Zn10Ba3RbP9 (Pmm2); ML-r2SCAN; static dielectric constant: 21.6
AuLuBa2O4 (P4/mmm); ML-r2SCAN; static dielectric constant: 18.9
Tl2C2O4 (thallium(I) oxalate) (Pbam); ML-r²SCAN+rVV10; static dielectric constant: 14.6
Al10PdBa3O20 (C2/m); ML-r2SCAN; static dielectric constant: 10.1
CrFeCoO4 (C2/m); ML-r²SCAN+U, with HSE06's ε∞; static dielectric constant: 11.7
GaCuF4 (P-42c); ML-r2SCAN; static dielectric constant: 8.2
Ac7Ge2Te10H7 (Cmcm); ML-r2SCAN; static dielectric constant: 19.5
TiZrHf4Ba6N12 (P3m1); ML-r2SCAN; static dielectric constant: 63.7
Tl6RbCsSe4 (R-3m); ML-r2SCAN; static dielectric constant: 23.5
GaHg2Cl5 (Cmme); ML-r²SCAN and r²SCAN+rVV10; static dielectric constant: 9.9
Al2GaAs3 (Cc); ML-r²SCANh; static dielectric constant: 10.6
V6Pb8BaO24 (P-3m1); ML-r2SCAN; static dielectric constant: 37.2
Cu2BiVO6 (P4/nmm); ML-r2SCAN; static dielectric constant: 19.4
ZnMnSe2 (Pmn21); ML-r²SCAN and r²SCAN+rVV10; static dielectric constant: 9.0
KBr·2H2O (P21/c); ML-r²SCAN and r²SCAN+rVV10; static dielectric constant: 5.15
CuHP2O6 (C2/c); ML-r²SCANh; static dielectric constant: 5.31
ZnSc2O4 (Pnma); ML-r2SCAN; static dielectric constant: 18.2
K2RbF3 (C2); ML-r²SCAN0; static dielectric constant: 5.75
SnSr3O5 (P4/ncc); ML-r²SCAN0; static dielectric constant: 12.3
ZnScCrS4 (Imma); ML-r2SCAN; static dielectric constant: 13.4
Cd3HgTe4 (I-42m); ML-r²SCAN and r²SCAN+rVV10; static dielectric constant: 12.9
BeZnO2 (Pna21); ML-r2SCAN; static dielectric constant: 8.1
Al3BeAs3Se (Pmn21); ML-HSEsol; static dielectric constant: 9.6
SnPb2Cd5Br16 (Cm); ML-HSEsol; static dielectric constant: 14.7